Task: estimate the ML model of the study of a defect (r2SCAN, against HSE06's band edges, with one trapped carrier's self-interaction removed) result for Rb on the Ba site in BaTe₂O₆ (No. 63) (remark: further charges may be stable).
Answer: defect formation energy for a midgap Fermi level, minimized over the allowed atomic chemical potentials 0.4 eV

Q: What does ML-HSE06 give for CaSr₂Te₃ (No. 189)?
A: The estimated band gap is 2.3 eV.